{"compound": "Mn2AuGe2", "space_group": "Pmma", "method": "ML-r2SCAN meta-GGA", "interband contribution to ε_2 at 5 eV": 9.4}
{"compound": "ZrPdB", "space_group": "I41md", "method": "ML-r2SCAN meta-GGA", "interband contribution to ε_2 at 5 eV": 9.5}
{"compound": "Sr3Al2Zn4", "space_group": "C2/m", "method": "ML-r2SCAN meta-GGA", "interband contribution to ε_2 at 5 eV": 3.91}
{"compound": "CaSrBiMgO6", "space_group": "F-43m", "method": "ML-r2SCAN meta-GGA", "interband contribution to ε_2 at 5 eV": 1.09}
{"compound": "Sc3Co2Al", "space_group": "P4/mmm", "method": "ML-r2SCAN meta-GGA", "interband contribution to ε_2 at 5 eV": 8.6}
{"compound": "UPtAl", "space_group": "P6_3/mmc", "method": "ML-r2SCAN meta-GGA", "interband contribution to ε_2 at 5 eV": 9.5}
{"compound": "InTe2", "space_group": "C2/m", "method": "ML-r2SCAN+rVV10", "interband contribution to ε_2 at 5 eV": 7.82}
{"compound": "Ba7BeCo8Sb8", "space_group": "P-3", "method": "ML-r2SCAN+rVV10", "interband contribution to ε_2 at 5 eV": 6.77}
{"compound": "VPt6Al", "space_group": "P4/mmm", "method": "ML-r2SCAN meta-GGA", "interband contribution to ε_2 at 5 eV": 6.78}
{"compound": "CaAu6Ge2", "space_group": "P4/mmm", "method": "ML-r2SCAN meta-GGA", "interband contribution to ε_2 at 5 eV": 5.33}
{"compound": "TmMn6Sn6", "space_group": "P6/mmm", "method": "ML-r2SCAN meta-GGA", "interband contribution to ε_2 at 5 eV": 9.8}
{"compound": "CaYAgAl", "space_group": "F-43m", "method": "ML-r2SCAN meta-GGA", "interband contribution to ε_2 at 5 eV": 4.62}
{"compound": "La2BePdC", "space_group": "P4/mmm", "method": "ML-r2SCAN meta-GGA", "interband contribution to ε_2 at 5 eV": 6.27}
{"compound": "InSn3", "space_group": "P2_1/m", "method": "ML-r2SCAN meta-GGA", "interband contribution to ε_2 at 5 eV": 2.17}
{"compound": "TaPd3", "space_group": "I4/mmm", "method": "ML-r2SCAN meta-GGA", "interband contribution to ε_2 at 5 eV": 9.5}
{"compound": "Co3Os2Ga3", "space_group": "I4/mmm", "method": "ML-r2SCAN meta-GGA", "interband contribution to ε_2 at 5 eV": 8.8}